Crystal & Space group & Case & Functional & Remark & Result \\
\hline
Cu$_2$AgK$_3$Cl$_8$ & C2/m & - & ML-r2SCAN+rVV10 & - & hole effective mass m$_p$* 2.7 m_e \\
ThRbS$_2$Cl & P2$_1$/m & - & ML-hybrid DFT (HSE06) & - & predicted band gap E$_g$ 4.0 eV \\
KMn$_2$Se$_6$ & C2/m & Mn and K on each other's sites, charge: 0 & ML-r2SCAN+rVV10 & - & formation energy of a pair of neighbouring anti-site defects 2.2 eV \\
S$_{0.45}$Te$_{0.4}$As$_{0.15}$ glass & - & - & ML-r2SCAN+rVV10 & a learned potential made the glass & Young modulus 17 GPa \\
ZnCoGa4O8 & F-43m & - & ML-r2SCAN+U & - & hole effective mass m$_p$* 6 m_e \\
hexagonal Mo$_2$GaC(0001)/body-centered cubic Mo(110) junction & - & - & ML-r2SCAN+rVV10 & this method failed a lab check & separation work 5.8 J m⁻² \\
Na$_3$PrB$_2$O$_6$ (011) surface & P2$_1$/c & - & ML-DFT (r2SCAN) & 4f levels left out & ionisation energy 4.3 eV \\
Pd$_{12}$Co$_3$Al$_2$Sc$_2$ (102) surface & P2/m & - & ML-DFT (r2SCAN) & - & workfunction 4.5 eV \\